IrMg2BiO8 (#71)
functional: ML-DFT-r2SCAN
E_form: -1.45 eV atom⁻¹

Te-Se-Ti glass (32 at.% Se and 13 at.% Ti, balance Te)
functional: ML-r2SCAN+rVV10
remark: a learned potential made the glass
energy of formation: -0.20 eV atom⁻¹